Task: estimate the ML-r²SCAN+rVV10 result for CsAgAl2Br8 (#147).
Answer: predicted electronic band gap 3.73 eV